Approximate values from a learned model (not simulated directly)

[ML-r²SCAN] RuS2 in Pa-3: universal anisotropy index = 0.271
[ML-r²SCAN] monoclinic Sc₇Mn₇GaAg₂Ru₇Pt₇ in C2, No. 5: universal anisotropy index = 0.275